Output of a DFT surrogate for materials that may not exist (not first-principles results):

ML-r2SCAN meta-GGA run on ZrMn₅Ni₂(011̄2) surface (R3̄m) finished: surface energy σ = 1.84 J/m2